Values estimated by a neural network for real and hypothetical materials (not simulated directly):

ML-DFT-r2SCAN run on Li7Sn5Pt7Pb28Au (P31m) finished: Drude plasma energy (maximum over directions) = 3.7 eV
ML-DFT-r2SCAN run on monoclinic Y8NiIrAu6 (Cm, #8) finished: Drude plasma energy (maximum over directions) = 3.7 eV
ML-DFT-r2SCAN run on Y4RhSb (C2/c) finished: Drude plasma energy (maximum over directions) = 2.1 eV
ML-DFT-r2SCAN run on tetragonal CaV2GeAs (I4mm, #107) finished: Drude plasma energy (maximum over directions) = 2.8 eV
ML-DFT-r2SCAN run on TaTiAl4Ru2 (P4/mmm) finished: Drude plasma energy (maximum over directions) = 3.9 eV
ML-DFT-r2SCAN run on tetragonal ScRh2Si2 (I4/mmm, #139) finished: Drude plasma energy (maximum over directions) = 5.4 eV
ML-DFT-r2SCAN run on Cr5SbTePtSe8 (Pmmm) finished: Drude plasma energy (maximum over directions) = 2.7 eV
ML-DFT-r2SCAN run on orthorhombic Zr4U4Ti3Rh3F2 (Pmm2, #25) finished: Drude plasma energy (maximum over directions) = 2.3 eV
ML-DFT-r2SCAN run on Zr2VNi9 (P4/mmm) finished: Drude plasma energy (maximum over directions) = 2.4 eV
ML-DFT-r2SCAN run on Zr2Nb2Pt (I4/mmm) finished: Drude plasma energy (maximum over directions) = 5.4 eV
ML-DFT-r2SCAN run on Zr4RhZn (P4/mmm) finished: Drude plasma energy (maximum over directions) = 4.0 eV
ML-DFT-r2SCAN run on tetragonal La6PdGa (I4/mmm, #139) finished: Drude plasma energy (maximum over directions) = 3.0 eV
ML-DFT-r2SCAN run on PtRh4Ga5 (P4/mmm) finished: Drude plasma energy (maximum over directions) = 5.1 eV
ML-DFT-r2SCAN run on monoclinic MgMnAu (C2/m, #12) finished: Drude plasma energy (maximum over directions) = 5.4 eV
ML-r2SCAN+rVV10 run on CuPt2Te4 (Cmmm) finished: Drude plasma energy (maximum over directions) = 3.3 eV
ML-DFT-r2SCAN run on tetragonal Pd9InMg2 (P4/mmm, #123) finished: Drude plasma energy (maximum over directions) = 5.1 eV